formula; space group; system; theory; remark; result
BaSnO3/Sr0.5Pb0.5Hf0.5Ti0.5O3 heterostructure (substrate: AgTaO3(001)); -; -; an ML model of a dielectric-dependent hybrid with spin–orbit coupling; this method failed a lab check; barrier height for electrons going from the first layer to the second layer 1.40 eV
BiCuScBaB3S9; Cmcm; -; ML-r²SCAN; -; electron effective mass m* 1.12 m_e
Ba2RbPO3NF; P21/c; -; ML-r²SCAN; -; effective mass of holes 6.3 m_e
Hf; P63/mmc; Au in dilute solid solution; ML-r²SCAN; -; ΔH_sol (elemental solute reference) -0.46 eV